ML-DFT-r2SCAN gives TbBeSiH (Cm) an intraband plasma energy at the r2SCAN level of 1.35 eV.